Machine-learning estimates, not calculations

## Fm-3m HfO2(111) on Fm-3m GeTe(100)
ML-estimated r2SCAN+rVV10 results
W_sep: 0.45 J/m^2

## P21212 Pd7Se4(100) on P42/nmc HfO2(100)
ML-estimated r2SCAN+rVV10 results
remark: this method failed a lab check: work of separation
W_sep: 1.21 J/m^2

## hexagonal TiB2(10-11) on a cubic GaSb(100) substrate
ML-estimated r2SCAN+rVV10 results
remark: this method failed a lab check: work of separation
W_sep: 1.86 J/m^2

## hexagonal Be(0001) on an orthorhombic Sn2S3(001) substrate
ML-estimated r2SCAN+rVV10 results
remark: this method failed a lab check: work of separation
W_sep: 0.55 J/m^2

## I4/mcm Ni2B(211) on C2/m NbTe2(20-1)
ML-estimated r2SCAN+rVV10 results
W_sep: 1.34 J/m^2

## L12-ordered CuAu3(100) on a tetragonal Zr2Ni(101) substrate
ML-estimated r2SCAN+rVV10 results
W_sep: 3.83 J/m^2

## orthorhombic AuSn4(001) on a face-centered cubic Pd(100) substrate
ML-estimated r2SCAN+rVV10 results
W_sep: 3.27 J/m^2

## ReO3-type ScF3(110) on a tetragonal PrOCl(001) substrate
ML-estimated r2SCAN+rVV10 results
W_sep: 0.68 J/m^2

## hexagonal Mo2GaC(10-12) on a B1 NdTe(100) substrate
ML-estimated r2SCAN+rVV10 results
W_sep: 1.89 J/m^2

## body-centered cubic Ta(100) on a tetragonal Nb4N5(001) substrate
ML-estimated r2SCAN+rVV10 results
W_sep: 3.71 J/m^2

## tetragonal WSi2(101) on a rhombohedral CaCN2(01-12) substrate
ML-estimated r2SCAN+rVV10 results
remark: this method failed a lab check: work of separation
W_sep: 0.63 J/m^2

## tetragonal Pb2ZrTiO6(110) [perovskite (100)] on a cubic AlAs(110) substrate
ML-estimated r2SCAN+rVV10 results
W_sep: 1.39 J/m^2

## Fm-3m Pt(110) on Pm-3m SrHg(100)
ML-estimated r2SCAN+rVV10 results
W_sep: 3.66 J/m^2

## rhombohedral Ni3C(01-12) on a cubic Ca(110) substrate
ML-estimated r2SCAN+rVV10 results
W_sep: 2.85 J/m^2

## I4/mcm CoSn2(110) on Pm-3m LiTl(110)
ML-estimated r2SCAN+rVV10 results
W_sep: 1.28 J/m^2

## cubic CoCr2O4(111) on a monoclinic NiWO4(120) substrate
ML-estimated r2SCAN+rVV10 results
W_sep: 1.37 J/m^2

## I4/mcm Nb5Si3(100) on Cmcm TiSi2(010)
ML-estimated r2SCAN+rVV10 results
W_sep: 4.63 J/m^2

## Chevrel-phase Mo3Te4(10-11) on an orthorhombic BaPd(010) substrate
ML-estimated r2SCAN+rVV10 results
W_sep: 1.19 J/m^2

## cubic ScSe(100) on an orthorhombic V6Si5(010) substrate
ML-estimated r2SCAN+rVV10 results
W_sep: 1.99 J/m^2

## cubic MgAl2O4(110) on a cubic TiNiSn(110) substrate
ML-estimated r2SCAN+rVV10 results
W_sep: 2.11 J/m^2

## P213 RuSi(100) on F-43m ScPtSb(110)
ML-estimated r2SCAN+rVV10 results
W_sep: 2.58 J/m^2

## Pb(001) bonded to Sn-terminated Ti2SnC(0001)
ML-estimated r2SCAN+rVV10 results
remark: this method has passed no lab check, and failed one on pairs that react
W_sep: 1.1 J/m^2

## tetragonal Co2B(101) on a rhombohedral RbTmS2(10-11) substrate
ML-estimated r2SCAN+rVV10 results
remark: this method failed a lab check: work of separation
W_sep: 1.11 J/m^2

## β-ThCl4(100) on an orthorhombic K2SO4(001) substrate
ML-estimated r2SCAN+rVV10 results
W_sep: 0.18 J/m^2